Estimates for ideal, clean interfaces

Task: estimate the ML-estimated r²SCAN+rVV10 result for an IrGe$_4$(0001)/ZrW$_2$(111) stack.
Answer: work of separation 4.1 J/m²

Q: What does ML-estimated r²SCAN+rVV10 give for a CoB(210)/CoSi$_2$(110) stack?
A: The work of separation is 4.15 J/m².

Q: What does ML-estimated r²SCAN+rVV10 give for a Ni$_2$Si(100)/SrCl$_2$(110) stack (remark: this method failed a lab check: work of separation)?
A: The work of separation is 0.93 J/m².

Task: estimate the ML-estimated r²SCAN+rVV10 result for a NbAu$_2$(11$\bar{2}$0)/CrB(111) stack.
Answer: work of separation 3.94 J/m²

Task: estimate the ML-estimated r²SCAN+rVV10 result for a WC(11$\bar{2}$0)/HoTe(100) stack.
Answer: work of separation 2.15 J/m²

Q: What does ML-estimated r²SCAN+rVV10 give for Fm-3m Co2MnGe(100) on P42/mnm TiO2(100) (remark: this method failed a lab check: work of separation)?
A: The work of separation is 1.44 J/m².

Task: estimate the ML-estimated r²SCAN+rVV10 result for the interface between Rh(001) and Mo$_2$N(100) (anti-anatase type) (remark: this method has passed no lab check, and failed one on pairs that react).
Answer: work of separation 4.34 J/m²

Task: estimate the ML-estimated r²SCAN+rVV10 result for Im-3m Ta(110) on P-3m1 Sb2Te(0001).
Answer: work of separation 2.64 J/m²

Task: estimate the ML-estimated r²SCAN+rVV10 result for a Ti$_2$GaC(10$\bar{1}$0)/AgGaTe$_2$(101) stack (remark: this method failed a lab check: work of separation).
Answer: work of separation 1.14 J/m²

Q: What does ML-estimated r²SCAN+rVV10 give for a Ti$_5$Si$_3$(0001)/ScSi(010) stack?
A: The work of separation is 2.51 J/m².

Q: What does ML-estimated r²SCAN+rVV10 give for P63/mmc Nb2AlC(10-10) on C2/m NbAs2(001)?
A: The work of separation is 2.32 J/m².

Q: What does ML-estimated r²SCAN+rVV10 give for Fddd InOF(101) on F-43m NbFeSb(110)?
A: The work of separation is 1.83 J/m².

Task: estimate the ML-estimated r²SCAN+rVV10 result for a TiSi$_2$(010) [Cmcm]/Ti$_3$Se$_4$(10$\bar{1}$0) stack.
Answer: work of separation 2.01 J/m²

Q: What does ML-estimated r²SCAN+rVV10 give for a Hf(0001)/SrCl$_2$(111) stack (remark: this method failed a lab check: work of separation)?
A: The work of separation is 0.71 J/m².

Q: What does ML-estimated r²SCAN+rVV10 give for a SrCl$_2$(110)/BaBiO$_3$(111) stack?
A: The work of separation is 0.79 J/m².

Q: What does ML-estimated r²SCAN+rVV10 give for F-43m BeTe(110) on P-4m2 AlInAs2(100) [zincblende (110)]?
A: The work of separation is 1.47 J/m².